Learned estimates of DFT results for possibly hypothetical materials

When amorphous Ge0.34P0.05S0.61 is calculated with ML-r²SCAN+rVV10 (remark: a learned potential made the glass), the density is 2.79 g cm⁻³.
We ran an ML model of a dielectric-dependent hybrid with spin–orbit coupling on the β-Al1.25Ga0.75O3/β-Al1.5In0.5O3 interface grown on β-Ga2O3(−201) (remark: this method failed a lab check) and found that its valence-band offset (first layer minus the second layer) is -0.23 eV.
When Li on Zn's site in Sr2Zn2O2SeS (P3m1) is calculated with ML-r²SCAN with HSE06 band edges (remark: further charges may be stable), the acceptor level (0/1−) above Ev is 0.43 eV.
When the (0001) surface of CuAl5TeS7 (P-3m1) is calculated with ML-r²SCAN, the ionization potential (IP) is 4.89 eV.
We ran ML-r²SCAN on amorphous Co70Mn23Ta7 (remark: a learned potential made the glass; the modulus is about 15% above a fully relaxed glass's) and found that its modulus of elasticity in tension is 155 GPa.
We ran ML-r²SCAN+D3 on amorphous Ge0.27Sb0.14Te0.59 (remark: a learned potential made the glass) and found that its per-atom formation energy is 0.03 eV atom⁻¹.
We ran ML-HSE06, on the structure from r²SCAN on AgBr2LiO6 (Pnma) and found that its ion-clamped dielectric constant from the HSE06 hybrid functional is 3.19.
We ran ML-r²SCAN on the Sr-La-In compound SrLa2In9 (P4/mmm) and found that its plasma energy is 5.28 eV.
We ran ML-HSE06, on the structure from r²SCAN on AlGaSb2Se16Zn8 (P-1) and found that its ion-clamped dielectric constant from the HSE06 hybrid functional is 6.57.
We ran ML-r²SCAN on a neutral N vacancy in CdBe2N2 (R-3m) (N-rich) and found that its defect formation enthalpy ΔHf is 1.97 eV.
When Va(Te)[0] in Ag2AlPtSe2Te2 (P-1) (Te-rich conditions) is calculated with ML-r²SCAN+rVV10, the defect formation enthalpy ΔHf is 1.58 eV.
We ran ML-RPBE on AsGeTi(101) surface (P4/nmm) and found that its RPBE adsorption energy of OH is -0.49 eV.
When Rh(001) in contact with Ti-terminated Ti3AlC2(0001) is calculated with ML-r²SCAN+rVV10 (remark: this method failed a lab check), the work of separation is 6.26 J/m2.
We ran ML-r²SCAN+rVV10 on BaY2Te4 (I222) and found that its ΔEf is -1.80 eV atom⁻¹.
We ran ML-r²SCAN+rVV10 on the cesium potassium lutetium antimonide Cs2KLuSb2 (Ibam) and found that its me* is 0.88 m₀.
When the (001) surface of KGa2NbO6 (Cmcm) is calculated with ML-r²SCAN+rVV10, the ionization potential (IP) is 5.29 eV.
We ran ML-r²SCAN on the Ti-Zn-Ga compound Ti3Zn2Ga (P4/mmm) and found that its modulus of elasticity in shear is 69 GPa.
When the (10-1) facet of actinium niobium oxide AcNbO4 (P2_1/c) is calculated with ML-r²SCAN, the ionization potential (IP) is 6.60 eV.
When AcHoLu2Ni4O10 (P4/nmm) is calculated with ML-r²SCAN+U (remark: without LO-TO splitting), the ω_max(Γ) is 687 cm-1.
We ran ML-r²SCAN+rVV10 on the cubic Mo(110)/hexagonal GaS(0001) interface (remark: this method failed a lab check) and found that its work of separation is 1.15 J/m2.
When AgAl12Ca5Cu10La2 (Amm2) is calculated with ML-GGA-PBEsol, the modulus of elasticity in shear is 45.3 GPa.
We ran ML-r²SCAN+rVV10 with HSE06 band edges on hexagonal Ti(0001) on rhombohedral InGaZnO4(11-20) (remark: this method failed a lab check) and found that its Ec − EF at the interface is -0.21 eV.
We ran ML-r²SCAN+rVV10 on C14H10Br2N2 (P2_1/c) and found that its me* is 4.5 m₀.
We ran ML-r²SCAN+rVV10 on the sodium mercury sulfide Na2HgS2 (C2/m) and found that its modulus of elasticity in shear is 9.3 GPa.
When the silver mercury bromide Ag2HgBr4 (I-4) is calculated with ML-r²SCAN+rVV10 (remark: without LO-TO splitting), the ω_max(Γ) is 170 cm-1.
When amorphous Fe66B25Ca9 oxynitride with 19% N is calculated with ML-r²SCAN with HSE06's shift (remark: a learned potential made the glass; this method failed a lab check), the estimated Tauc gap is 3.66 eV.
When a Cu3W electrode on amorphous HfSiO4 is calculated with ML-r²SCAN (remark: a learned potential made the glass), the rigid work of separation is 0.78 J/m2.
We ran ML-HSE on amorphous Si77Sr20Ti3 oxide (remark: a learned potential made the glass) and found that its estimated Eg including tail states is 4.89 eV.
We ran ML-r²SCAN with HSE06 band edges on Mg vacancy in MgZnS2 (P-4m2) (in the growth that favours it most) (remark: further charges may be stable) and found that its formation energy ΔEf with the Fermi level at the center of the bandgap is 1.71 eV.
We ran ML-r²SCAN with HSE06 band edges on the Sn4As3–O-terminated diamond(111) interface (remark: this method failed a lab check) and found that its Ec − EF at the interface is 4.08 eV.
When the (01-13) facet of barium strontium lead selenide BaSrPbSe4 (P3c1) (from the bulk band edges) is calculated with ML-r²SCAN+rVV10, the ionization potential (IP) is 4.92 eV.
We ran ML-r²SCAN+rVV10 on amorphous Ba0.45Te0.34S0.21 (remark: a learned potential made the glass) and found that its modulus of elasticity in tension is 30.4 GPa.